Estimated by a model fitted to DFT

Fm-3m Al(110) on Pnma CaTiO3(001) / ML-predicted r2SCAN+rVV10 (remark: this method failed a lab check: work of separation) / work of separation per unit area 1.52 J/m^2
rhombohedral LiPb(112̄0) on orthorhombic Ag₂GeS₃(110) / ML-predicted r2SCAN+rVV10 (remark: this method failed a lab check: work of separation) / work of separation per unit area 1.08 J/m^2
cubic TbHg(100) on monoclinic Ir₄Si₅(001) / ML-predicted r2SCAN+rVV10 / work of separation per unit area 3.64 J/m^2
rhombohedral SmSI(0001) on rhombohedral MoS₂(0001) / ML-predicted r2SCAN+rVV10 / work of separation per unit area 0.19 J/m^2